Surrogate-model predictions

Formula  Functional  Remark  Work of separation W_sep [J m-2]
Al (111) (Fm-3m)/ZnPdF6 (0001) (R-3) junction  ML-r²SCAN+rVV10  this method failed a lab check: work of separation  5.1